According to ML-r²SCAN+rVV10, amorphous Zr81Mg11Ta8 oxide (remark: a learned potential made the glass) has a modulus of elasticity in tension of 136 GPa.
According to ML-r²SCAN+rVV10, amorphous Sn55Sb32Zr13 oxide (remark: a learned potential made the glass) has a modulus of elasticity in tension of 117 GPa.
According to ML-r²SCAN+rVV10, melt-quenched amorphous Al16As20Sb17Se47 (remark: a learned potential made the glass) has a modulus of elasticity in tension of 26.7 GPa.
According to ML-r²SCAN+rVV10, melt-quenched amorphous (HfO2)0.777(TiO2)0.114(Ta2O5)0.036(MgO)0.073 (remark: a learned potential made the glass) has a modulus of elasticity in tension of 143 GPa.